Compound, Space group, Case, Functional, Remark, Formation energy with Fermi level at valence band top (charge -1) [eV]
hexagonal BAs, "P63mc, #186", "As-site vacancy (V_As), growth conditions giving the lowest defect formation energy", ML-r²SCAN with HSE06 band edges, further charges may be stable, 5.50
orthorhombic AgInP2Te6, "Fdd2, #43", "Sb atom occupying a Te lattice site (Sb_Te), growth conditions giving the lowest defect formation energy", ML-r²SCAN with HSE06 band edges, further charges may be stable, 1.53
monoclinic Rb2SrAs2O7, "C2/c, #15", "Sr-site vacancy (V_Sr), growth conditions giving the lowest defect formation energy", ML-r²SCAN with HSE06 band edges, further charges may be stable, 5.57
cubic Ba2YSbO6, "Fm-3m, #225", "Ca atom occupying an Y lattice site (Ca_Y), growth conditions giving the lowest defect formation energy", ML-r²SCAN with HSE06 band edges, further charges may be stable, 1.78